Values estimated by a neural network for known or invented materials (not simulated directly).

Q: What does ML-r2SCAN+rVV10 with HSE06 band edges give for S-site N in ordered Hg0.5Cd0.5S [Pna21] (growth conditions giving the lowest defect formation energy) (remark: further charges may be stable)?
A: The E_form (E_F at midgap) is 4.00 eV.

Task: estimate the ML-hybrid DFT (HSE06) result for the (100) surface of LiBeP [Pc] (from the bulk band edges).
Answer: ionization potential 4.08 eV

Task: estimate the ML-DFT (r2SCAN) result for Y2VNiSe2 [C222].
Answer: predicted energy band gap 0.00 eV

Task: estimate the ML-hybrid DFT (HSE06) result for Fr2AgScCl6 [C2/m].
Answer: predicted energy band gap 4.67 eV

Q: What does ML-r2SCAN and r2SCAN+rVV10 give for C9H16O5Si2 [P-3m1]?
A: The ε_inf is 2.41.

Task: estimate the ML-r2SCAN+rVV10 result for amorphous Ta76Ga24 oxide (remark: a learned potential made the glass).
Answer: per-atom formation energy -2.83 eV per atom

Task: estimate the ML-DFT (r2SCAN) result for the interface between Pt3Ba and amorphous Al2O3, with 7 interfacial O atoms per nm² (remark: a learned potential made the glass; this method failed a lab check).
Answer: effective work function (EWF) 4.60 eV

Q: What does ML-DFT (r2SCAN) give for a-SiO2/a-HfO2 (oxide layer: 75% Ce + 25% Ta) (remark: a learned potential made the glass; this method failed a lab check; the HfO2 is largely crystalline)?
A: The V_t shift is -0.473 V.

Task: estimate the ML-DFT (PBEsol) result for YNiAl2 [Cmmm].
Answer: bulk resistivity at room temperature 18.4 uOhm cm

Q: What does ML-DFT (r2SCAN) give for a dilute Pt solute in Zn [P63/mmc]?
A: The solution enthalpy referenced to the pure solute element is -0.97 eV.

Q: What does ML-DFT (r2SCAN) give for a neutral O vacancy in Gd2W3O12 [Pba2] (O-rich)?
A: The E_f is 5.33 eV.

Q: What does ML-DFT (r2SCAN) give for non-crystalline Si0.63Al0.37O0.965N0.567 (remark: a learned potential made the glass)?
A: The ΔE_form is -2.21 eV per atom.